Machine-learning estimates, not calculations

Task: estimate the ML-predicted r2SCAN+rVV10 result for the RuB2 (100) [Pmmn]/PbS (111) [Fm-3m] interface (remark: this method failed a lab check: work of separation).
Answer: work of separation 1.07 J m-2

Q: What does ML-predicted r2SCAN+rVV10 give for the NbN (100) [Fm-3m]/KBr (100) [Fm-3m] interface (remark: this method failed a lab check: work of separation)?
A: The work of separation is 0.38 J m-2.

Q: What does ML-predicted r2SCAN+rVV10 give for the Hf2Si (101) [I4/mcm]/LaMg2 (110) [Fd-3m] interface?
A: The work of separation is 2.28 J m-2.

Task: estimate the ML-predicted r2SCAN+rVV10 result for the ZrNi3 (10-10) [P6_3/mmc]/LaP (100) [Fm-3m] interface (remark: this method failed a lab check: work of separation).
Answer: work of separation 2.53 J m-2

Task: estimate the ML-predicted r2SCAN+rVV10 result for the TaIr3 (111) [Pm-3m]/BaTiO3 (100) [P4mm] interface (remark: this method failed a lab check: work of separation).
Answer: work of separation 2.09 J m-2

Task: estimate the ML-predicted r2SCAN+rVV10 result for the TaN (100) [Fm-3m]/RbCaF3 (100) [Pm-3m] interface (remark: this method failed a lab check: work of separation).
Answer: work of separation 1.39 J m-2

Task: estimate the ML-predicted r2SCAN+rVV10 result for the V3Ge (110) [Pm-3n]/SrTiO3 (110) [Pm-3m] interface (remark: this method failed a lab check: work of separation).
Answer: work of separation 2.57 J m-2

Q: What does ML-predicted r2SCAN+rVV10 give for the Ca3SiO (001) [Pnma]/SiC2N4 (110) [Pn-3m] interface?
A: The work of separation is 1.26 J m-2.

Task: estimate the ML-predicted r2SCAN+rVV10 result for a Pb (001)/V-terminated V3Si (111) (A15 type) stack (remark: this method has passed no lab check, and failed one on pairs that react).
Answer: work of separation 2.27 J m-2

Task: estimate the ML-predicted r2SCAN+rVV10 result for the Pd7Se4 (110) [P2_12_12]/WS2 (0001) [P6_3/mmc] interface (remark: this method failed a lab check: work of separation).
Answer: work of separation 0.65 J m-2

Task: estimate the ML-predicted r2SCAN+rVV10 result for CuPd(110) on Li3PO4(010) (lithiophosphate structure) (remark: this method failed a lab check: a work of adhesion's change between two substrates).
Answer: work of separation 0.8 J m-2

Q: What does ML-predicted r2SCAN+rVV10 give for P6/mmm ThNi2(10-11) on P-421c Pd4S(100)?
A: The work of separation is 3.74 J m-2.

Q: What does ML-predicted r2SCAN+rVV10 give for the Zr2Ni (211) [I4/mcm]/TaN (10-10) [P-6m2] interface?
A: The work of separation is 3.84 J m-2.

Task: estimate the ML-predicted r2SCAN+rVV10 result for the CoPt (001) [P4/mmm]/Ir3Ge7 (100) [Im-3m] interface.
Answer: work of separation 3.58 J m-2

Q: What does ML-predicted r2SCAN+rVV10 give for TiN(001) on WSi2(110) (molybdenum disilicide structure) (remark: this method has passed no lab check, and failed one on pairs that react)?
A: The work of separation is 2.02 J m-2.

Q: What does ML-predicted r2SCAN+rVV10 give for the CaAg (111) [Cmcm]/BeO (11-20) [P6_3mc] interface (remark: this method failed a lab check: work of separation)?
A: The work of separation is 0.55 J m-2.

Q: What does ML-predicted r2SCAN+rVV10 give for a CuAu (101)/LaGaO3 (010) (orthorhombic perovskite type) stack (remark: this method failed a lab check: a work of adhesion's change between two substrates)?
A: The work of separation is 1.58 J m-2.

Task: estimate the ML-predicted r2SCAN+rVV10 result for the PrPt2 (110) [Fd-3m]/LuS (100) [Fm-3m] interface.
Answer: work of separation 2.27 J m-2

Task: estimate the ML-predicted r2SCAN+rVV10 result for the Y2C3 (110) [I-43d]/LiPd (0001) [P-6m2] interface.
Answer: work of separation 2.7 J m-2

Q: What does ML-predicted r2SCAN+rVV10 give for F-43m ScPdSb(110) on Pa-3 SrN2O6(110)?
A: The work of separation is 0.83 J m-2.

Task: estimate the ML-predicted r2SCAN+rVV10 result for the NbAs (101) [I4_1md]/CoSi (111) [P2_13] interface.
Answer: work of separation 3.29 J m-2

Task: estimate the ML-predicted r2SCAN+rVV10 result for the SrS (100) [Fm-3m]/CuInTe2 (110) [I-42d] interface.
Answer: work of separation 0.42 J m-2

Task: estimate the ML-predicted r2SCAN+rVV10 result for P213 RuSi(100) on Immm Na2PtO2(001).
Answer: work of separation 1.1 J m-2

Q: What does ML-predicted r2SCAN+rVV10 give for the HfO2 (100) [Pca2_1]/InTaO4 (010) [P2/c] interface?
A: The work of separation is 2.69 J m-2.